Estimates, from a fitted model

ML-estimated bulk modulus [gigapascals]:
Sr3Cr5O12: 120
KZn2CdF7: 68
Cs2La12Te6O7: 58
Cs6KNi3Cl13: 15
Rb3TeH: 14
Gd3Er (Pm-3m): 38
Ti2P4Cu5H2O18: 68
Zn3SiSeS4: 57
YCdMo2O8: 110
BaTl3Cl5: 22
NaCrPO4F: 90
OTeP0.97Nb0.03: 15
Y2Mo2C3 (C2/m): 160
corundum-type Co2O3: 240
Cd2FeS3: 59
ZrNi0.282Co1.598Sn: 150
V6Bi3Mo2O15: 130
NdSc6P9N22: 160
BaLa3TaTeO10: 90
K3AsN2O4: 26
CoYSO: 90
ScPSe2O2: 36
LaMg2Ta5Pb6O22: 100
GdFeTe3 (Pnma): 46